Machine-learning estimates, not calculations

At the estimated r2SCAN+rVV10 level, P63/mmc MgMoN2(10-12) on Ima2 Sr2In2O5(100) shows a work of separation per unit area of 2.05 J/m².
At the estimated r2SCAN+rVV10 level, the trigonal MgO₂H₂(0001)/trigonal Rb₂PtC₂(11-20) interface shows a work of separation per unit area of 0.46 J/m².
At the estimated r2SCAN+rVV10 level, La(001) on LaAlO3(10−14) (rhombohedral perovskite structure) (remark: this method failed a lab check: a work of adhesion's change between two substrates) shows an interface separation energy of 1.52 J/m².
At the estimated r2SCAN+rVV10 level, the rutile RuO₂(110)/cubic LaSe(100) interface shows a work of separation per unit area of 3.45 J/m².
At the estimated r2SCAN+rVV10 level, the orthorhombic Hf₃AlN(001)/tetragonal AlInAs₂(112) [zincblende (110)] interface (remark: this method failed a lab check: work of separation) shows a work of separation per unit area of 2.08 J/m².
According to estimated r2SCAN+rVV10, the hexagonal VP(10-10)/tetragonal WB(112) interface has a work of separation per unit area of 2.77 J/m².
According to estimated r2SCAN+rVV10, Pm-3m TmIn3(100) on I4/m Nb5Se4(100) has a work of separation per unit area of 0.93 J/m².
According to estimated r2SCAN+rVV10, the bcc Na(100)/cuprite Cu₂O(110) interface (remark: this method failed a lab check: work of separation) has a work of separation per unit area of 1.38 J/m².
At the estimated r2SCAN+rVV10 level, the bcc Cs(110)/cubic YbHg(100) interface shows a work of separation per unit area of 0.8 J/m².
At the estimated r2SCAN+rVV10 level, Fm-3m Co2FeAl(111) on P63/mcm Hf5Al3N(0001) shows a work of separation per unit area of 4.6 J/m².
At the estimated r2SCAN+rVV10 level, the CaCu5-type YCo₅(0001)/cubic GaSb(111)B interface (remark: this method failed a lab check: work of separation) shows a work of separation per unit area of 2.69 J/m².
According to estimated r2SCAN+rVV10, the cubic CoSi(110)/rock-salt ThSe(100) interface has a work of separation per unit area of 2.39 J/m².
According to estimated r2SCAN+rVV10, the monoclinic AlNbO₄(001)/orthorhombic AgCu₂PS₄(010) interface has a work of separation per unit area of 0.33 J/m².
At the estimated r2SCAN+rVV10 level, Pm-3m HfRu(100) on P63/mmc Hf2S(10-12) shows a work of separation per unit area of 4.97 J/m².
According to estimated r2SCAN+rVV10, X1 oxyorthosilicate-type La₂SiO₅(−101) with a Hf(0001) overlayer (remark: this method failed a lab check: a work of adhesion's change between two substrates) has an interface separation energy of 1.58 J/m².
At the estimated r2SCAN+rVV10 level, the tetragonal TiH₂(112)/trigonal SrMg₂N₂(0001) interface (remark: this method failed a lab check: work of separation) shows a work of separation per unit area of 2.01 J/m².
At the estimated r2SCAN+rVV10 level, the tetragonal Cr₅B₃(001)/cubic YP(100) interface shows a work of separation per unit area of 3.49 J/m².
According to estimated r2SCAN+rVV10, P-3m1 PtTe2(0001) on P63/mmc LaSeF(0001) (remark: this method failed a lab check: work of separation) has a work of separation per unit area of 0.54 J/m².
At the estimated r2SCAN+rVV10 level, the trigonal Ag₂F(10-10)/orthorhombic NiSi(001) interface shows a work of separation per unit area of 2.08 J/m².
At the estimated r2SCAN+rVV10 level, the tetragonal Zr₃Te(110)/CsCl-type YbIn(100) interface shows a work of separation per unit area of 2.99 J/m².
According to estimated r2SCAN+rVV10, the rutile IrO₂(110)/wurtz-stannite Cu₂MgSiS₄(110) interface (remark: this method failed a lab check: work of separation) has a work of separation per unit area of 1.2 J/m².
At the estimated r2SCAN+rVV10 level, Si-ended FeSi-type CoSi(111) with a Ta(110) overlayer (remark: this method has passed no lab check, and failed one on pairs that react) shows an interface separation energy of 4.75 J/m².
According to estimated r2SCAN+rVV10, I4/mmm TiGa3(001) on Pm-3m TbZn(100) has a work of separation per unit area of 2.91 J/m².
According to estimated r2SCAN+rVV10, the cubic HfW₂(100)/CsCl-type NdCd(100) interface has a work of separation per unit area of 3.9 J/m².